Estimates for ideal, clean interfaces

estimated r²SCAN+rVV10 gives YbIn(100) deposited on TiGa<sub>3</sub>(112) a work of separation (WoS) of 2.13 J m⁻².
estimated r²SCAN+rVV10 gives Y<sub>2</sub>BiO<sub>2</sub>(101) deposited on Pd(110) a work of separation (WoS) of 2.41 J m⁻².
estimated r²SCAN+rVV10 predicts that VNi<sub>3</sub>(101) deposited on YCu<sub>5</sub>(10-10) has a work of separation (WoS) of 4.09 J m⁻².
estimated r²SCAN+rVV10 gives Fm-3m KCl(100) on I-42d CdGeAs2(101) a work of separation (WoS) of 0.23 J m⁻².
estimated r²SCAN+rVV10 gives Cr(110) deposited on K(110) a work of separation (WoS) of 0.95 J m⁻².
estimated r²SCAN+rVV10 gives Na(110) on LaGaO3(010) (orthorhombic perovskite structure) (remark: this method failed a lab check: a work of adhesion's change between two substrates) an interfacial cleavage energy of 2.25 J m⁻².
estimated r²SCAN+rVV10 gives HfSi(110) deposited on Sc<sub>2</sub>Se<sub>3</sub>(001) (remark: this method failed a lab check: work of separation) a work of separation (WoS) of 1.34 J m⁻².
estimated r²SCAN+rVV10 predicts that MnPt(101) deposited on Te<sub>2</sub>O<sub>5</sub>(10-1) (remark: this method failed a lab check: work of separation) has a work of separation (WoS) of 2.25 J m⁻².
estimated r²SCAN+rVV10 gives P6/mmm YbSi2(11-21) on I4/mcm V5Si3(100) a work of separation (WoS) of 3.9 J m⁻².
estimated r²SCAN+rVV10 predicts that Mo<sub>3</sub>Te<sub>4</sub>(01-12) deposited on CaCN<sub>2</sub>(01-12) (remark: this method failed a lab check: work of separation) has a work of separation (WoS) of 0.38 J m⁻².
estimated r²SCAN+rVV10 gives Ti<sub>8</sub>C<sub>5</sub>(01-15) deposited on KAs(001) (remark: this method failed a lab check: work of separation) a work of separation (WoS) of 1.04 J m⁻².
estimated r²SCAN+rVV10 gives Ru(10-10) deposited on ScTaO<sub>4</sub>(110) (remark: this method failed a lab check: work of separation) a work of separation (WoS) of 1.55 J m⁻².
estimated r²SCAN+rVV10 gives YbHg(110) deposited on Co<sub>2</sub>B(211) a work of separation (WoS) of 2.75 J m⁻².
estimated r²SCAN+rVV10 predicts that Cmcm NiB(010) on Fm-3m AcH2(111) has a work of separation (WoS) of 2 J m⁻².
estimated r²SCAN+rVV10 gives B<sub>13</sub>C<sub>2</sub>(0001) deposited on AlPO<sub>4</sub>(0001) (remark: this method failed a lab check: work of separation) a work of separation (WoS) of 2.2 J m⁻².
estimated r²SCAN+rVV10 predicts that PdCoO<sub>2</sub>(01-12) deposited on Li(100) has a work of separation (WoS) of 2.55 J m⁻².
estimated r²SCAN+rVV10 gives PbS(100) deposited on SrSnO<sub>3</sub>(101) a work of separation (WoS) of 1.56 J m⁻².
estimated r²SCAN+rVV10 gives Cu<sub>3</sub>TaSe<sub>4</sub>(110) deposited on ilmenite-type CaSnO<sub>3</sub>(10-14) a work of separation (WoS) of 0.99 J m⁻².
estimated r²SCAN+rVV10 predicts that NaBiO<sub>3</sub>(0001) deposited on ZnF<sub>2</sub>(101) has a work of separation (WoS) of 0.42 J m⁻².
estimated r²SCAN+rVV10 predicts that P-6m2 WN(10-10) on Fm-3m LaSb(100) has a work of separation (WoS) of 1.35 J m⁻².
estimated r²SCAN+rVV10 gives CuInO<sub>2</sub>(01-12) deposited on PtS(101) a work of separation (WoS) of 0.95 J m⁻².
estimated r²SCAN+rVV10 predicts that Pnma Ni2Si(100) on P63/m PrBr3(10-11) (remark: this method failed a lab check: work of separation) has a work of separation (WoS) of 0.74 J m⁻².
estimated r²SCAN+rVV10 gives VH<sub>2</sub>(111) deposited on Re(0001) a work of separation (WoS) of 3.99 J m⁻².
estimated r²SCAN+rVV10 predicts that AgMg(110) on WO2(111) (tugarinovite structure) (remark: this method has passed no lab check, and failed one on pairs that react) has an interfacial cleavage energy of 1.49 J m⁻².
estimated r²SCAN+rVV10 predicts that P63/mmc Ru(0001) on Cmc21 Gd3GaO6(110) (remark: this method failed a lab check: work of separation) has a work of separation (WoS) of 1.44 J m⁻².
estimated r²SCAN+rVV10 predicts that P6/mmm YCu5(11-21) on Fm-3m Th(100) has a work of separation (WoS) of 2.6 J m⁻².
estimated r²SCAN+rVV10 gives Fm-3m Co(100) on I-42m Cu2HgGeS4(001) (remark: this method failed a lab check: work of separation) a work of separation (WoS) of 2.33 J m⁻².
estimated r²SCAN+rVV10 gives Pb(001) on CaSnO3(001) (orthorhombic perovskite structure) (remark: this method failed a lab check: a work of adhesion's change between two substrates) an interfacial cleavage energy of 0.68 J m⁻².
estimated r²SCAN+rVV10 gives CoSi(100) deposited on Mo<sub>3</sub>Al<sub>2</sub>C(100) a work of separation (WoS) of 3.72 J m⁻².
estimated r²SCAN+rVV10 predicts that BaNb<sub>4</sub>O<sub>6</sub>(001) deposited on Ni(111) has a work of separation (WoS) of 1.91 J m⁻².
estimated r²SCAN+rVV10 predicts that LiTl(110) deposited on ScAlN<sub>2</sub>(010) [wurtzite (10-10)] (remark: this method failed a lab check: work of separation) has a work of separation (WoS) of 1.9 J m⁻².
estimated r²SCAN+rVV10 predicts that Pb(100) deposited on Nb<sub>3</sub>Pt(110) has a work of separation (WoS) of 2.54 J m⁻².